Compound; Symmetry; Case; Functional; Remark; Result
cubic SrHfO3 (110) covered by MgF2 (110); -; -; ML-r2SCAN+rVV10 with HSE06 band edges; -; valence band offset ΔEv (positive if lower in SrHfO3) -3.13 eV
(010) KCu2Br3 surface; Cmcm; -; ML-r2SCAN+rVV10; -; ionization potential 4.79 eV
Mg2TeO5; C2/c; Na_i center; an ML model of the study of a defect (r2SCAN, against HSE06's band edges, with one trapped carrier's self-interaction removed); further charges may be stable; defect formation energy E_f (EF at midgap, most favorable chemical potentials) 1.87 eV
Ca3SnO (110)/GaAs (100) stack; -; -; ML-r2SCAN+rVV10; this method failed a lab check; separation work 1.29 J m-2
Cu4Ga3Ge; R3; -; ML-DFT (r2SCAN); -; bare plasma frequency ωpl 5.96 eV
amorphous 41.6B2O3·35.4Ta2O5·23SiO2; -; -; ML-hybrid DFT (HSE06); a learned potential made the glass; predicted energy gap including band tails 4.91 eV
CoAuSi2; P-3m1; -; ML-r2SCAN+rVV10; -; formation energy -0.19 eV atom⁻¹
AuPS4; P-1; F on S's site, in the growth that favours it most; ML-r2SCAN+rVV10 with HSE06 band edges; further charges may be stable; midgap formation energy 1.15 eV